Machine-learning estimates, not calculations

Ga on Si's site next to vanadium (V, which isn't a vacancy) on Si's site in 4H-SiC (P63mc) was studied in surrogate HSE06, where its association energy (Ga_Si[-] + vanadium_Si[0] → (Ga_Si–vanadium_Si)[-], > 0 is attractive) equals 0.13 eV.
Within ML-estimated HSE06, a germanium–indium defect pair (Ge_Zr–In_Zr) in m-zirconium oxide is found to have an association energy (Ge_Zr[+] + In_Zr[+] → (Ge_Zr–In_Zr)[2+], > 0 is attractive) of 0.27 eV.